Estimates, from a fitted model

Chapter 3 focuses on R-3 AlSnTe3, with an ML-estimated lattice part of the thermal conductivity of 0.69 W/(m K).
Reminder to self: ML-estimated elastic modulus E of Ce3Ni2Ga2N3 [I4/mmm] = 283 GPa.
BaSi3 (P6_3/mmc) (ML-estimated enthalpy of formation ΔH_f: -0.31 eV/atom)
Li2Ho2Dy6Ge8Co3 features an ML-estimated atomic volume of 20.0 Å^3.
Summary
PbK2W2O7
ML-estimated dielectric constant: 33.6
So the ML-estimated unit-cell parameter a of KTeSi2O7 (P4/mbm) is 6.9 ångströms.
Reminder to self: ML-estimated Debye θ of CoSi0.19P0.81 = 539 K.
Likewise, YbCd2Bi2 possesses an ML-estimated phonon thermal conductivity of 1.1 W/(m K).
-- ML-estimated bandgap of Rh0.96Co0.04F3 is 2.68 eV
What's the ML-estimated band gap of GaAg0.9Au0.1Se2? It's 1.94 eV.
Example 2.3. LiCuBiP2O8 has an ML-estimated mean atomic volume of 12.30 Å³.
Right, the ML-estimated thermal conductivity of Ga0.98Fe0.02Br3 is 1.94 W m⁻¹ K⁻¹.
Meanwhile, the ML-estimated band gap of TlMgCl3 is 6.01 electron volts.
Room-temperature ML-estimated shear modulus μ of Cu2SbO3(AsO4): 29.1 GPa
Gd3BWS6.3O2.7 (P63) -> ML-estimated band gap E_g: 2.04 electronvolts
Actually the ML-estimated band gap of Ba3Dy2P3.9As0.1S16 is 3.46 eV.